- a-La0.52Al0.26Si0.22O1.61: an ML model of a learned potential density (d) 4.8 g/cm^3